RbBaYWO6 (F-43m, No. 216)
functional: ML-r²SCAN and HSE06
electronic permittivity: 4.15

NaCo(SeO4)F·2H2O (P21/m, No. 11)
functional: ML-HSE06 hybrid DFT
electronic permittivity: 2.51

Ag15Hg(AsO4)(SO4)3Pu4 (R3, No. 146)
functional: ML-r2SCAN meta-GGA
electronic permittivity by r2SCAN: 7.60

CsCoF3 (Pnma, No. 62)
functional: ML-HSE06 hybrid DFT
electronic permittivity: 2.39